{"compound": "TlAsI₃", "space_group": "C2/m", "method": "ML-HSE06", "estimated bandgap energy [eV]": 1.88}
{"compound": "ScLa₂Si₂PO₁₁", "space_group": "Fd3̄m", "system": "carbon on the oxygen site", "method": "ML-r2SCAN with HSE06 band edges", "remark": "further charges may be stable", "acceptor ionization energy (0/1-) [eV]": 3.22}
{"compound": "NbHf₂Sc₃N₆", "space_group": "C2/m", "method": "ML-LDA", "compression modulus [GPa]": 272}
{"compound": "Cu₉FeSc₂", "space_group": "P4/mmm", "method": "ML-r2SCAN", "Drude plasma frequency [eV]": 3.48}
{"compound": "amorphous Zr₀.₅₁Ti₀.₂₃Hf₀.₁₅Ta₀.₁₁Ox", "method": "ML-r2SCAN+rVV10", "remark": "a learned potential made the glass", "mass density (ρ) [g/cm^3]": 6.12}
{"compound": "Mg2TeSe", "space_group": "P-4m2", "method": "ML-r2SCAN+rVV10", "electron effective mass m* [m_0]": 0.231}
{"compound": "Cu₂P₂S₆", "space_group": "P1̄", "method": "ML-r2SCAN+rVV10", "estimated bandgap energy [eV]": 1.21}
{"compound": "TaBa₃S₅ (213̄0)", "space_group": "P6₃/mcm", "method": "ML-r2SCAN", "surface energy σ [J m⁻²]": 0.49}
{"compound": "Au₂₉Bi₁₄CuMg₂Sr₇ (1 4 0)", "space_group": "Amm2", "method": "ML-RPBE", "energy of adsorption of CH₃ (GGA-RPBE) [eV]": 0.84}
{"compound": "Ba2Pt4InSn3", "space_group": "P-4m2", "method": "ML-r2SCAN", "Drude plasma frequency [eV]": 4.21}
{"compound": "ScPd2Ag", "space_group": "I4/mmm", "system": "(101) surface", "method": "ML-PBEsol", "surface energy σ [J m⁻²]": 1.72}
{"compound": "amorphous In44Ga36Al13Zn7 oxide", "method": "ML-r2SCAN+rVV10", "remark": "a learned potential made the glass", "tensile modulus [GPa]": 111}
{"compound": "ZnRhNiSc (1 1 0)", "space_group": "F4̄3m", "method": "an ML model of the study of adsorption in HSE06 (starting from r2SCAN's structures)", "HSE06 adsorption energy of H [eV]": -0.92}
{"compound": "Mo₃Ni₂Zr₄N₈ (2 1 0)", "space_group": "I4/m", "method": "an ML model of the study of adsorption in HSE06 (starting from r2SCAN's structures)", "HSE06 adsorption energy of O [eV]": -0.97}
{"compound": "amorphous As–Sb–Te–Se (31 at.% As, 18 at.% Sb, 11 at.% Te and 40 at.% Se)", "method": "ML-r2SCAN+D3", "remark": "a learned potential made the glass", "estimated E_gap (excl. tail states) [eV]": 1.40}
{"compound": "Sn2SiSe4", "space_group": "I-4", "system": "neutral Se vacancy, Se-rich", "method": "ML-r2SCAN", "defect formation energy [eV]": 1.90}
{"compound": "CoFeP₈", "space_group": "P1̄", "method": "ML-r2SCAN", "compression modulus [GPa]": 149}
{"compound": "Am3Ni5At3IrO23", "space_group": "P222", "method": "ML-r2SCAN+U", "estimated bandgap energy [eV]": 0.08}
{"compound": "MgH₄C₄O₄", "space_group": "C2/c", "method": "ML-r2SCAN", "static dielectric constant κ": 4.01}
{"compound": "Fe3Zn2", "space_group": "P-1", "system": "(001) surface", "method": "ML-r2SCAN", "surface energy σ [J m⁻²]": 1.29}
{"compound": "Zn₉Ir₂La (1112)", "space_group": "I4/mmm", "method": "ML-RPBE", "ΔE_C (RPBE) [eV]": 2.62}
{"compound": "AlReFe₂ (2 1 2)", "space_group": "P4/mmm", "method": "ML-r2SCAN", "vacuum work function [eV]": 4.39}
{"compound": "SrHg2O2Cl2", "space_group": "P21/c", "system": "La on Sr's site", "method": "ML-HSE06", "remark": "further charges may be stable", "E(1+/0) - E_VBM [eV]": 2.89}
{"compound": "Zr20In9Sb3C4", "space_group": "P-3m1", "method": "ML-r2SCAN", "elastic shear modulus [GPa]": 65}
{"compound": "Pt₁₃Al₂Yb₁₅Ba₂", "space_group": "Pca2₁", "method": "ML-r2SCAN", "estimated bandgap energy [eV]": 0.00}
{"compound": "Lu₃Si₅ in contact with Cd₂SeTe(001)", "method": "ML-r2SCAN", "interfacial energy σ [J m⁻²]": -0.30}
{"compound": "SrSeO₃", "space_group": "P2₁/m", "system": "fluorine on the oxygen site", "method": "ML-r2SCAN with HSE06 band edges", "remark": "further charges may be stable", "E(1+/0) - E_VBM [eV]": 2.73}
{"compound": "HfTe", "space_group": "P6₃/mmc", "method": "ML-r2SCAN", "Drude plasma frequency [eV]": 2.80}
{"compound": "monolayer BiOCl on RuO2(110)", "method": "ML-r2SCAN+rVV10", "work of adhesion W_adh for rigid separation [J m⁻²]": 0.43}
{"compound": "amorphous Ta₀.₆₅Hf₀.₂₇Mg₀.₀₈Ox", "method": "ML-r2SCAN+rVV10", "remark": "a learned potential made the glass", "tensile modulus [GPa]": 106}
{"compound": "ZnMg₁₁Y₈LaCa", "space_group": "P4/mmm", "method": "ML-r2SCAN", "ΔEf [eV/atom]": -0.12}
{"compound": "interface of Zn₀.₁₂₅Cd₀.₈₇₅Se₀.₆₂₅Te₀.₃₇₅ with MgTe₀.₈₇₅Se₀.₁₂₅ (substrate: Zn₀.₇₅Cd₀.₂₅Te(001))", "method": "ML-HSE06 + spin-orbit coupling", "remark": "this method failed a lab check", "conduction band lineup (MgSe₀.₁₂₅Te₀.₈₇₅ measured from Zn₀.₁₂₅Cd₀.₈₇₅Se₀.₆₂₅Te₀.₃₇₅) [eV]": 1.39}